Estimated by a model fitted to DFT

Formula  Functional  Remark  Work of separation W_sep [J/m2]
Cu3Au(100) (Pm-3m) deposited on Pt5Se4(001) (P21/c)  ML-predicted r2SCAN+rVV10  -  2
Pnnm CrB4(100) on Pm-3m CsAu(110)  ML-predicted r2SCAN+rVV10  this method failed a lab check: work of separation  1.3